Estimates for ideal, clean interfaces

1. Nb(110) on CaCO3(10−14) (calcite structure): surrogate r2SCAN+rVV10 (remark: this method failed a lab check: a work of adhesion's change between two substrates) work of separation W_sep 0.95 J/m2
2. cubic PaIr3(100) on top of rhombohedral Ca2AsI(10-14): surrogate r2SCAN+rVV10 (remark: this method failed a lab check: work of separation) work of separation W_sep 2.07 J/m2
3. cubic Nb3Al2C(110) on top of cubic BeSe(110): surrogate r2SCAN+rVV10 (remark: this method failed a lab check: work of separation) work of separation W_sep 1.32 J/m2
4. tetragonal TiGa3(101) on top of cubic Rb2SnCl6(111): surrogate r2SCAN+rVV10 (remark: this method failed a lab check: work of separation) work of separation W_sep 0.8 J/m2
5. rhombohedral RbTbS2(10-14) on top of cubic SrZrO3(110): surrogate r2SCAN+rVV10 work of separation W_sep 0.89 J/m2
6. orthorhombic NbB(010) on top of rhombohedral GaF3(01-12): surrogate r2SCAN+rVV10 (remark: this method failed a lab check: work of separation) work of separation W_sep 2.48 J/m2
7. Ni(001)/B-terminated ScB2(0001) (aluminium diboride type) interface: surrogate r2SCAN+rVV10 (remark: this method has passed no lab check, and failed one on pairs that react) work of separation W_sep 5.62 J/m2
8. cubic V(100) on top of orthorhombic Na2PtO2(011): surrogate r2SCAN+rVV10 (remark: this method failed a lab check: work of separation) work of separation W_sep 1.13 J/m2
9. Fm-3m Co(111) on I4/mmm SnF4(001): surrogate r2SCAN+rVV10 (remark: this method failed a lab check: work of separation) work of separation W_sep 0.56 J/m2
10. orthorhombic HfSi2(021) on top of rhombohedral PdCoO2(01-15): surrogate r2SCAN+rVV10 work of separation W_sep 3.44 J/m2
11. tetragonal La2BiO2(103) on top of cubic PrMg(110): surrogate r2SCAN+rVV10 work of separation W_sep 1.43 J/m2
12. rhombohedral B13C2(0001) on top of hexagonal LaCu2(0001): surrogate r2SCAN+rVV10 work of separation W_sep 3.21 J/m2
13. Pm-3m AuZn(111) on Fd-3m C(111): surrogate r2SCAN+rVV10 (remark: this method failed a lab check: work of separation) work of separation W_sep 2.53 J/m2
14. Sc(0001) on Ti5Si3(10−10) (Mn5Si3 structure): surrogate r2SCAN+rVV10 (remark: this method has passed no lab check, and failed one on pairs that react) work of separation W_sep 3.26 J/m2
15. cubic TiN(100) on top of tetragonal In(101): surrogate r2SCAN+rVV10 work of separation W_sep 0.97 J/m2
16. hexagonal Hf2S(0001) on top of hexagonal Si3N4(10-10): surrogate r2SCAN+rVV10 (remark: this method failed a lab check: work of separation) work of separation W_sep 3.45 J/m2
17. C2/m SrBi2O4(100) on F-43m CdSe(110): surrogate r2SCAN+rVV10 work of separation W_sep 0.43 J/m2
18. tetragonal Ba2ZrO4(001) on top of rhombohedral KHoS2(10-14): surrogate r2SCAN+rVV10 work of separation W_sep 1.13 J/m2
19. tetragonal ZrO2(001) on top of rhombohedral Sb2Te3(0001): surrogate r2SCAN+rVV10 work of separation W_sep 0.35 J/m2
20. hexagonal ZrB2(11-20) on top of rhombohedral Bi2Se3(0001): surrogate r2SCAN+rVV10 (remark: this method failed a lab check: work of separation) work of separation W_sep 1.51 J/m2
21. hexagonal TaSi2(10-11) on top of orthorhombic TlAgTe(100): surrogate r2SCAN+rVV10 (remark: this method failed a lab check: work of separation) work of separation W_sep 1.14 J/m2
22. Immm V3B4(001) on I4/mcm Co2B(110): surrogate r2SCAN+rVV10 work of separation W_sep 5.08 J/m2
23. orthorhombic SrNbO3(010) on top of trigonal CaZn2As2(10-11): surrogate r2SCAN+rVV10 (remark: this method failed a lab check: work of separation) work of separation W_sep 1.08 J/m2
24. tetragonal V3S(100) on top of cubic NiSi2(111): surrogate r2SCAN+rVV10 work of separation W_sep 3.03 J/m2